Predictions of a model fitted to DFT (not first-principles results)

Q: What does ML-HSE06 with spin–orbit coupling give for the junction between InAlN (In content 31.25%) and AlGaN (Al content 6.25%), coherently strained to (0001)-oriented GaN (remark: this method failed a lab check)?
A: The valence band offset Ev(In0.3125Al0.6875N) − Ev(Al0.0625Ga0.9375N) is 0.05 eV.

Q: What does ML-HSE06 with spin–orbit coupling give for the junction between gallium phosphide and AlPSb (Sb content 93.75%), coherently strained to (001)-oriented GaSb (remark: this method failed a lab check)?
A: The valence band offset Ev(GaP) − Ev(AlP0.0625Sb0.9375) is 0.04 eV.

Task: estimate the ML-HSE06 with spin–orbit coupling result for In0.4375Al0.375Ga0.1875As/Hg0.6875Cd0.3125S0.8125Te0.1875 on InP(110) (remark: this method failed a lab check).
Answer: valence band offset Ev(In0.4375Al0.375Ga0.1875As) − Ev(Hg0.6875Cd0.3125S0.8125Te0.1875) 0.16 eV

Q: What does ML-HSE06 with spin–orbit coupling give for the junction between GaAsP (P content 68.75%) and AlGaAs (Al content 18.75%), coherently strained to (001)-oriented In0.25Al0.75As (remark: this method failed a lab check)?
A: The valence band offset Ev(GaAs0.3125P0.6875) − Ev(Al0.1875Ga0.8125As) is -0.03 eV.

Task: estimate the ML-HSE06 with spin–orbit coupling result for the junction between ZnHgSe (Zn content 43.75%) and In0.25Al0.75As0.125Sb0.875, coherently strained to (001)-oriented In0.625Al0.375As (remark: this method failed a lab check).
Answer: valence band offset Ev(Zn0.4375Hg0.5625Se) − Ev(In0.25Al0.75As0.125Sb0.875) -0.91 eV

Q: What does ML-HSE06 with spin–orbit coupling give for the junction between InGaAs (In content 56.25%) and Hg0.1875Cd0.8125S0.8125Te0.1875, coherently strained to (001)-oriented InP (remark: this method failed a lab check)?
A: The valence band offset Ev(In0.5625Ga0.4375As) − Ev(Hg0.1875Cd0.8125S0.8125Te0.1875) is 0.66 eV.

Task: estimate the ML-HSE06 with spin–orbit coupling result for the junction between magnesium selenide and InAlAs (In content 25%), coherently strained to (001)-oriented InP (remark: this method failed a lab check).
Answer: valence band offset Ev(MgSe) − Ev(In0.25Al0.75As) -1.62 eV

Task: estimate the ML-HSE06 with spin–orbit coupling result for the junction between HgMgTe (Hg content 68.75%) and cadmium telluride, coherently strained to (001)-oriented MgTe (remark: this method failed a lab check).
Answer: valence band offset Ev(Hg0.6875Mg0.3125Te) − Ev(CdTe) 0.15 eV

Q: What does ML-HSE06 with spin–orbit coupling give for the junction between HgZnS (Hg content 37.5%) and aluminum arsenide, coherently strained to (001)-oriented InP (remark: this method failed a lab check)?
A: The valence band offset Ev(Hg0.375Zn0.625S) − Ev(AlAs) is -0.53 eV.

Q: What does ML-HSE06 with spin–orbit coupling give for In0.5625Al0.1875Ga0.25Sb/Cd0.5Mg0.5Te on In0.5625Al0.4375Sb(001) (remark: this method failed a lab check)?
A: The valence band offset Ev(In0.5625Al0.1875Ga0.25Sb) − Ev(Cd0.5Mg0.5Te) is 1.01 eV.

Q: What does ML-HSE06 with spin–orbit coupling give for In0.9375Al0.0625As0.375P0.625/InN on InP(001) (remark: this method failed a lab check)?
A: The valence band offset Ev(In0.9375Al0.0625As0.375P0.625) − Ev(InN) is -0.14 eV.

Task: estimate the ML-HSE06 with spin–orbit coupling result for the junction between In0.25Al0.75As0.8125P0.1875 and InAlAs (In content 6.25%), coherently strained to (001)-oriented GaAs0.875Sb0.125 (remark: this method failed a lab check).
Answer: valence band offset Ev(In0.25Al0.75As0.8125P0.1875) − Ev(In0.0625Al0.9375As) 0.05 eV